Output of a DFT surrogate (not simulated directly)

When Ho2Ni5P6Rh5 [R3m] is calculated with ML-DFT-r2SCAN, the real part of the dielectric function at 633 nm is 3.4.